A fitted model's guesses for real and hypothetical materials:

Crystal, Space group, Method, DOS at the Fermi level [per eV per atom]
trigonal Ti2SiC3, No. 164, ML-r2SCAN, 0.148
BaPdSi2, Immm, ML-r2SCAN, 0.356
monoclinic Au3Sn2Sb2, No. 12, ML-r2SCAN, 0.372
tetragonal ZrIn2Fe2, No. 127, ML-r2SCAN, 0.586
tetragonal Sc2PdRu5B2, No. 127, ML-r2SCAN, 0.82
monoclinic NaBa3Np2Te6, No. 12, ML-r2SCAN+rVV10, 0.241
tetragonal Y2Pd2In, No. 127, ML-r2SCAN, 0.559
GaSiBMoRh2, P1, ML-r2SCAN, 0.300
hexagonal Hf6IrSe2, No. 189, ML-r2SCAN, 0.459
tetragonal ScHf2MgN, No. 123, ML-r2SCAN, 0.445
TaPt5Ru2, P-62c, ML-r2SCAN, 0.90
orthorhombic O3Au3Ga2, No. 63, ML-r2SCAN, 0.120
CdTiAsO, P4/nmm, ML-r2SCAN, 0.245
tetragonal Sr2Ag3RhAl4, No. 115, ML-r2SCAN, 0.504
YScIn2Ga2Cu2, R-3m, ML-r2SCAN, 0.338
Fe2MgTiO, P4/mmm, ML-r2SCAN, 0.482